glassy silicon calcium phosphorus oxide (Ca/(Si+Ca+P) = 0.27, P/(Si+Ca+P) = 0.14) / ML-r²SCAN+rVV10 (remark: a learned potential made the glass) / formation energy E_f -3.01 eV/atom
glassy Se-Sb-P (41 at.% Sb and 6 at.% P, balance Se) / ML-r²SCAN+rVV10 (remark: a learned potential made the glass) / formation energy E_f -0.13 eV/atom
glassy SrMgBON (32.6 at.% Sr, 16.3 at.% Mg, 5.4 at.% B, 22.8 at.% O and 22.8 at.% N) / ML-r²SCAN+rVV10 (remark: a learned potential made the glass) / formation energy E_f -1.84 eV/atom
glassy hafnium tungsten oxide (Hf0.88W0.12O2.12) / ML-r²SCAN+rVV10 (remark: a learned potential made the glass) / formation energy E_f -3.48 eV/atom
amorphous V9Se70S21 / ML-r²SCAN+rVV10 (remark: a learned potential made the glass) / formation energy E_f -0.05 eV/atom
amorphous Mg24Se76 / ML-r²SCAN+rVV10 (remark: a learned potential made the glass) / formation energy E_f -0.46 eV/atom
glassy zinc tantalum tungsten oxide (Ta/(Zn+Ta+W) = 0.19, W/(Zn+Ta+W) = 0.19) / ML-r²SCAN+rVV10 (remark: a learned potential made the glass) / formation energy E_f -2.14 eV/atom
glassy Te-Sb-Se (28 at.% Sb and 6 at.% Se, balance Te) / ML-r²SCAN+rVV10 (remark: a learned potential made the glass) / formation energy E_f 0.02 eV/atom